Estimated by a model fitted to DFT

Q: What does ML-r²SCAN+rVV10 give for Fm-3m LiH(100) on R-3c TeO3(11-20)?
A: The work per unit area to separate the interface into two free surfaces is 3.1 J m⁻².

Task: estimate the ML-r²SCAN+rVV10 result for the rhombohedral KPrO2 (0001)/cubic Cs2GeF6 (110) interface.
Answer: work per unit area to separate the interface into two free surfaces 0.35 J m⁻²

Q: What does ML-r²SCAN+rVV10 give for Pm-3m BaNbO3(100) on F-43m ZnSe(100) (remark: this method failed a lab check: work of separation)?
A: The work per unit area to separate the interface into two free surfaces is 1.34 J m⁻².

Q: What does ML-r²SCAN+rVV10 give for the cubic LaMg (100)/NaCl-type ThGe (100) interface?
A: The work per unit area to separate the interface into two free surfaces is 1.75 J m⁻².